Rough figures, taken from calculations and perturbed at random.

Checked the approximate HSE06 hybrid DFT metastable (0/-) level's depth below the conduction band minimum for a pair made of nitrogen replacing oxygen and silicon replacing lanthanum in hexagonal lanthana (No. 164) and got 0.8 eV.
The value we adopt for the approximate HSE06 hybrid DFT metastable (-/2-) level's depth below the conduction band minimum of a pair made of arsenic replacing silicon and gallium replacing silicon in alpha-quartz silica (No. 154) is 2.00 eV.
As for a pair made of strontium replacing hafnium and an oxygen monovacancy in ordered Hf0.5Zr0.5O2 (No. 7, chemically ordered alloy), the metastable (+/0) level's depth below the conduction band minimum with approximate HSE06 hybrid DFT comes out at 4.45 eV.
The approximate HSE06 hybrid DFT value of the metastable (2-/3-) level's depth below the conduction band minimum for a pair made of aluminum replacing zirconium and calcium replacing zirconium in monoclinic zirconium dioxide (No. 14) is 4.0 eV.
[approximate HSE06 hybrid DFT] The metastable (2+/+) level's depth below the conduction band minimum for a pair made of chlorine replacing oxygen and germanium replacing aluminum in alpha-aluminum oxide is 2.80 eV.
The approximate HSE06 hybrid DFT data give the metastable (2-/3-) level's depth below the conduction band minimum for a pair made of nitrogen replacing oxygen and an aluminum monovacancy in α-aluminum oxide (No. 167) (remark: N_O–v_Al can rearrange into a lower defect) as 5.41 eV.
Approximate HSE06 hybrid DFT puts the metastable (+/0) level's depth below the conduction band minimum for Ge on Al's site next to interstitial H in wurtzite AlN (P63mc) at 3.8 eV.
The approximate HSE06 hybrid DFT result for the metastable (-/2-) level's depth below the conduction band minimum of magnesium replacing zirconium in m-zirconium dioxide is about 4.19 eV.
The short answer is that the approximate HSE06 hybrid DFT metastable (0/-) level's depth below the conduction band minimum for Na on Cd's site next to Na on Cd's site in zinc-blende CdTe (F-43m) (remark: a lower state of Na_Cd–Na_Cd(0) may be missing) is 0.18 eV.
